Ta3AgSi [P4/nmm]
functional: ML-DFT (r2SCAN)
reflectance at the dip minimum: 48.4 %

Co2WIr [Fm-3m]
functional: ML-DFT (r2SCAN)
reflectance at the dip minimum: 58.8 %

YPdCrSn [F-43m]
functional: ML-DFT (r2SCAN)
reflectance at the dip minimum: 37.8 %

Mg₂PdPtAu₂Ga₂ [C2]
functional: ML-DFT (r2SCAN)
reflectance at the dip minimum: 48.5 %

Sc₁₅Ga₆Ni₁₀Ag₄ [Immm]
functional: ML-DFT (r2SCAN)
reflectance at the dip minimum: 45.1 %

Zn2TbIr4Ga3 [P-4m2]
functional: ML-DFT (r2SCAN)
reflectance at the dip minimum: 50.0 %

LiCoPd2 [I4mm]
functional: ML-DFT (r2SCAN)
reflectance at the dip minimum: 56.1 %

InCu2Zn4 [I4/mmm]
functional: ML-DFT (r2SCAN)
reflectance at the dip minimum: 68.4 %

ZrFePtGa [F4̄3m]
functional: ML-DFT (r2SCAN)
reflectance at the dip minimum: 42.9 %

KMnTe₂ [I4̄2d]
functional: ML-DFT (r2SCAN)
reflectance at the dip minimum: 4.5 %

Ag₂Mn₄SnAs₃ [P4̄m2]
functional: ML-r²SCAN+rVV10
reflectance at the dip minimum: 43.2 %

HfTa₄TiIn₂Ni₈As₈ [Pmm2]
functional: ML-DFT (r2SCAN)
reflectance at the dip minimum: 45.4 %

Sr₄MgNi₅ [P4/mmm]
functional: ML-DFT (r2SCAN)
reflectance at the dip minimum: 44.1 %

Sc₆MnFe₂ [P6̄2m]
functional: ML-DFT (r2SCAN)
reflectance at the dip minimum: 45.3 %

BaSrMg18Pd4 [P2/c]
functional: ML-DFT (r2SCAN)
reflectance at the dip minimum: 66.1 %

ZnPt₆Sn [P4̄m2]
functional: ML-DFT (r2SCAN)
reflectance at the dip minimum: 57.9 %